Learned estimates of DFT results for materials that may not exist (not simulated directly).

ML-r²SCAN predicts that Y2Zr3Cu5Pd12Pt18 (R-3) has a ΔH_f of -0.58 eV per atom. ML-r²SCAN+rVV10 predicts that SbU2N2H5F6 (P2_1/c) has a ΔH_f of -2.14 eV per atom. ML-r²SCAN gives FeBRu3C2 (Cmcm) a ΔH_f of 0.08 eV per atom. ML-r²SCAN+rVV10 predicts that CsHfReC6N10 (P-1) has a ΔH_f of -0.21 eV per atom.